Values estimated by a neural network for real and hypothetical materials

We ran ML-r2SCAN+U and HSE06 on monoclinic NbAsO4 in C2/m and found that its total integrated IR intensity is 9067 km/mol.
We ran ML-r²SCAN on HfZr7O16 in P1 and found that its total integrated IR intensity is 28691 km/mol.
We ran ML-r2SCAN+U and PBEsol+U on SrAs2O4 in P42/m and found that its total integrated IR intensity is 4125 km/mol.
When trigonal K3Ta3O12B2 in P31m is calculated with ML-r²SCAN, the total integrated IR intensity is 31176 km/mol.
We ran ML-r²SCAN on hexagonal La3WO9In in P63 and found that its total integrated IR intensity is 14885 km/mol.
We ran ML-r2SCAN+U and HSE06 on MgCo2F6 in P42/mnm and found that its total integrated IR intensity is 2263 km/mol.
We ran ML-r²SCAN on orthorhombic As2O5 in Fdd2 and found that its total integrated IR intensity is 4644 km/mol.
When monoclinic Na2H8C2N3O3 in P21/c is calculated with ML-r2SCAN+rVV10 and r2SCAN, the total integrated IR intensity is 8714 km/mol.
When La2DyCu2MoO8 in P63/m is calculated with ML-r2SCAN+U and HSE06, the total integrated IR intensity is 12621 km/mol.
We ran ML-r²SCAN on rhombohedral Nb3SbAs6O24 in R3 and found that its total integrated IR intensity is 41002 km/mol.
We ran ML-r²SCAN on orthorhombic BaAl4S7 (barium aluminum sulfide) in Pmn21 and found that its total integrated IR intensity is 5205 km/mol.
When TlLuF4 in Pnma is calculated with ML-r2SCAN+U and HSE06, the total integrated IR intensity is 1633 km/mol.
We ran ML-r2SCAN+rVV10 and r2SCAN on orthorhombic YInTe3 (yttrium indium telluride) in Cmc21 and found that its total integrated IR intensity is 1014 km/mol.
When tetragonal CaMg2V2O8 (calcium magnesium vanadium oxide) in I41/acd is calculated with ML-r2SCAN+U and HSE06, the total integrated IR intensity is 9426 km/mol.
We ran ML-r2SCAN+rVV10 and r2SCAN on orthorhombic ZnC4N6 in Pnma and found that its total integrated IR intensity is 6636 km/mol.
When triclinic Ba2Sr14Mn8GeW7O48 in P-1 is calculated with ML-r2SCAN+U and HSE06, the total integrated IR intensity is 41412 km/mol.
When triclinic ZnZr2Na3Se4S6 in P-1 is calculated with ML-r2SCAN and PBEsol+U, the total integrated IR intensity is 4310 km/mol.
When cubic MgMnIn4Se8 (magnesium manganese indium selenide) in F-43m is calculated with ML-r2SCAN and HSE06, the total integrated IR intensity is 3490 km/mol.
We ran ML-r2SCAN and PBEsol+U on trigonal Cr2Ag2AuO8 (chromium silver gold oxide) in P-3m1 and found that its total integrated IR intensity is 8339 km/mol.
When monoclinic Ca2DyMoO6 (calcium dysprosium molybdenum oxide) in P21/c is calculated with ML-r2SCAN+U and HSE06, the total integrated IR intensity is 12375 km/mol.
When triclinic Am2CoS2O14Te2 in P-1 is calculated with ML-r2SCAN+U and HSE06, the total integrated IR intensity is 16433 km/mol.
When monoclinic CsLi2S3H3 in P21/m is calculated with ML-r2SCAN and PBEsol+U, the total integrated IR intensity is 1724 km/mol.
We ran ML-r²SCAN on Li4Be3(PSe4)3Cl in P-43n and found that its total integrated IR intensity is 6607 km/mol.
We ran ML-r2SCAN+rVV10 and r2SCAN on Mg7Sb2Se3S7 in R3m and found that its total integrated IR intensity is 9082 km/mol.
We ran ML-r²SCAN on Y2ZrO5 in Pnma and found that its total integrated IR intensity is 7868 km/mol.
We ran ML-r2SCAN+rVV10 and r2SCAN on BaMg13Sn3Se7S10 in C2 and found that its total integrated IR intensity is 8624 km/mol.
We ran ML-r²SCAN on monoclinic Sr2CaWN4 (strontium calcium tungsten nitride) in C2/m and found that its total integrated IR intensity is 7117 km/mol.
When CaAg2SiSe2S2 in C2 is calculated with ML-r²SCAN, the total integrated IR intensity is 2379 km/mol.
When monoclinic Rb2Zn3F8 (rubidium zinc fluoride) in C2/m is calculated with ML-r²SCAN, the total integrated IR intensity is 2285 km/mol.
We ran ML-r2SCAN+rVV10 and r2SCAN on triclinic PbSrSe3S3 in P1 and found that its total integrated IR intensity is 2039 km/mol.
We ran ML-r2SCAN+rVV10 and r2SCAN on triclinic GaZnBTeS3 in P1 and found that its total integrated IR intensity is 2824 km/mol.
When orthorhombic Zn10NpYBa3O18 in Immm is calculated with ML-r²SCAN, the total integrated IR intensity is 18648 km/mol.